These calculated values have been blurred a little, so none is exact

[approximate HSE06] baddeleyite-type HfO2, Sc at a site normally held by Hf with the Sc_Hf substitutional defect as its nearest neighbour (remark: the host may rearrange around Sc_Hf–Sc_Hf(+1); the host may rearrange around Sc_Hf(+1)): binding energy of the +1 complex = 1.39 eV
[approximate HSE06] α-Al2O3, C on O's site next to interstitial H: binding energy for C_O(+2) + H_i(+1) → C_O–H_i(+3) = 0.4 eV